Estimates, from a fitted model

Table. ML-estimated band gap [electron-volts].
RbHfAgO3 3.30
CsCd₃.₆Zn₀.₄In₅Te₁₂ 1.42
Ba3Ta6Ge4O26 (P-62m) 4.11
BaSe2O5 4.43
YIr₃(BO₃)₄ 2.65
BiGeCS₄ 1.92
AgCr5S8 1.14
Ga₁.₁₂Sb₀.₈₈Se₀.₃ 0.68
K0.3Rb0.7Cl 8.16
Te₆H₂O₁₁ 3.43
Li₃InAs₂ 1.09
Sr₃GeO₅ 4.64
K₂GeO₃ (No. 36) 4.87
Sn₀.₈₇Ca₀.₁₃Se 0.79
MnRh₁.₆Pt₀.₄O₄ 1.79
Se₀.₂₅S₀.₇₅ 2.26
FPbS 2.10
Sr₂Sm₃Cr₃Ir₂O₁₅ 0.82
Na0.01Mg0.99O 7.82
Ca₅Nb₄O₁₅ 4.06
Ga₄SrS₇ 3.56
KLaZnO3 (C2/m) 4.16
Tl₆Ni(TeO₅)₂ 2.41
Ca₂CuSi₂MoO₁₀ 2.85